Source of all values: a machine-learned model estimating the named method's output, not calculations or measurements. Some random noise has been added.

As for the 1NN complex of Zr at an interstitial site with an interstitial Zn atom in Ge, the defect binding energy (pair and separate parts all uncharged, positive means bound) with estimated HSE06 comes out at about 1.6 eV.
Within estimated HSE06, the defect-pair binding energy (all species neutral, positive for attraction) for the 1NN complex of Li at a site normally held by Ge with Ag at a site normally held by Si in SiGe (F-43m) comes to 1.4 eV.
For the Cl interstitial bound to a dopant-vacancy complex of composition Sb3V in Si (Fd-3m) (remark: all defects neutral), the binding energy of the added interstitial at the estimated HSE06 level of theory is 1.9 eV.
We report the estimated HSE06 binding energy (energy released when two neutral defects form a neutral pair) for Te on a host lattice site and one Na atom in an interstitial position side by side in silicon as about 0.3 eV.
